Neural-network predictions for materials that may not exist

Crystal	Symmetry	Functional	Permittivity at 633 nm (ε2)
Ge₁₀Mn₅Re₃Tc₂	P6₃/mmc	ML-r2SCAN	20.4
Zn2Ag3Pt2Rh3	P-6	ML-r2SCAN	20.5
Cu₈La₃Zn	P3m1	ML-r2SCAN	20.6
MgNbNi₆	P4/mmm	ML-r2SCAN	38.3
CsPd₂Sn₂	I4/mmm	ML-r2SCAN	11.3
HoIn₃P₂Pd₂₄Ru₂	P3̄m1	ML-r2SCAN	23.5
Al₁₀Cr₄La₅Nb₅	P4/mmm	ML-r2SCAN	24.4
BCa₂Ge₃Zn₄	P4̄m2	ML-r2SCAN	17.5